{"compound": "Mg2ZnS3", "space_group": "Cc, no. 9", "system": "substitutional chromium impurity at the zinc site", "method": "an ML model of the study of a defect (r2SCAN, against HSE06's band edges)", "remark": "further charges may be stable", "ΔH_f of the defect at E_F = E_VBM + E_g/2 in its most favorable growth limit [eV]": 0.97}
{"compound": "In0.5625Al0.4375As/GaAs on InP(110)", "method": "ML-HSE06+SOC", "remark": "this method failed a lab check", "CBM of GaAs relative to In0.5625Al0.4375As [eV]": -0.41}
{"compound": "NbPdPtAl", "space_group": "P4mm", "system": "(001) surface", "method": "ML-RPBE", "RPBE adsorption energy of H [eV]": -0.29}
{"compound": "bilayer Nb2SiTe4", "method": "ML-r2SCAN+rVV10", "remark": "this method failed a lab check", "W_sep [J/m2]": 0.327}
{"compound": "Mg3AlZn6Sn6", "space_group": "I-43m, no. 217", "method": "ML-r2SCAN", "E_form [eV per atom]": 0.06}
{"compound": "V6BeSi", "space_group": "Pm-3", "method": "ML-r2SCAN", "intraband plasma frequency [eV]": 3.45}
{"compound": "Ru3In2Ge2", "space_group": "C2/m, no. 12", "method": "ML-r2SCAN", "E_form [eV per atom]": -0.10}
{"compound": "Cmcm ZrSi(001) on P63/mmc MnTe(0001), fit 2", "method": "ML-r2SCAN+rVV10 with HSE06 band edges", "remark": "this method failed a lab check", "Schottky barrier height for electrons [eV]": 0.68}
{"compound": "Al2W3N6", "space_group": "Cm, no. 8", "method": "ML-r2SCAN", "electron band mass [m0]": 0.75}
{"compound": "1L-WSSe (Se side down)/Hf (0001) interface", "method": "ML-r2SCAN+rVV10", "W_ad (unrelaxed) [J/m2]": 1.66}
{"compound": "melt-quenched amorphous Si0.78Sr0.22O0.946N0.556", "method": "ML-r2SCAN", "remark": "a learned potential made the glass", "ΔE_f [eV per atom]": -2.27}
{"compound": "ScZn on top of InAlP2 (110)", "method": "ML-r2SCAN", "interfacial energy per unit area (γ_int) [J/m2]": -0.82}
{"compound": "ZrZnAl2", "space_group": "P4/mmm", "system": "(212) surface", "method": "ML-r2SCAN+rVV10", "surface energy per unit area [J/m2]": 2.02}
{"compound": "CuSrO2", "space_group": "I41/amd", "method": "ML-r2SCAN", "bulk modulus [GPa]": 110}
{"compound": "interface between Pb (001) and LaScO3 (010) (orthorhombic perovskite type)", "method": "ML-r2SCAN+rVV10 with HSE06 band edges", "Schottky barrier height for electrons [eV]": 2.67}
{"compound": "BiBTe3", "space_group": "R3m, no. 160", "system": "tellurium self-interstitial, at the chemical potential limit most favorable to the defect", "method": "ML-r2SCAN+rVV10 with HSE06 band edges", "remark": "further charges may be stable", "defect formation energy with E_F halfway between the VBM and CBM [eV]": 1.93}